Machine-learning estimates (not simulated directly)

## NaTaNb2O5F6 (space group C2/c)
ML-r²SCAN results
electronic permittivity: 3.23

## Al2Pb3S4Sr2Te4 (space group P21)
ML-HSE results
electronic permittivity: 7.96

## Cs4O3Zn (space group P21/c)
ML-r2SCANh results
electronic permittivity: 3.28

## LiIn(BrO3)4 (space group P-1)
ML-HSE results
electronic permittivity: 3.03

## ZrMnAg2TeO8 (space group P-3m1)
ML-HSE results
electronic permittivity: 4.62

## Ga2Mg2Se5 (space group P212121)
ML-HSE results
electronic permittivity: 5.56

## CaYMnNbO6 (space group Immm)
ML-HSE results
electronic permittivity: 4.31

## Al2STe2 (space group P4122)
ML-r²SCAN results
electronic permittivity by r2SCAN: 5.93

## LiSrCuGeSe4 (space group I-4)
ML-r²SCAN results
electronic permittivity by r2SCAN: 6.86

## C2H12F6N2Si (space group C2/c)
ML-HSE results
electronic permittivity: 2.01

## BaFeWO6 (space group P312)
ML-HSE results
electronic permittivity: 4.71

## MgSb2 (space group P43212)
ML-r²SCAN results
electronic permittivity: 10.1

## RbYb(BH4)4 (space group C2/c)
ML-r2SCAN and HSE06 results
electronic permittivity: 2.30

## potassium fluoride (KF) (space group Pbcm)
ML-HSE results
electronic permittivity: 1.94

## GeIn7O8Rh (space group F-43m)
ML-r²SCAN results
electronic permittivity: 7.00

## K6Na3In3Co2Sb12 (space group P1)
ML-HSE results
electronic permittivity: 10.1